Estimated by a model fitted to DFT

| Crystal | Symmetry | System | Theory | Remark | (4+/2+) charge transition level above the VBM [eV] |
|---|---|---|---|---|---|
| quartz (SiO$_2$) | #154 | interstitial beryllium atom paired with an interstitial beryllium atom ($\mathrm{Be_{i}}$–$\mathrm{Be_{i}}$) | surrogate DFT-HSE06 | shallow levels aren't counted | 3.01 |